Machine-learning estimates, not calculations

Compound  System  Functional  Binding energy with pair and constituents neutral [eV]
silicon  O_Si substitution paired with substitutional platinum on the silicon sublattice  ML-HSE06  1.95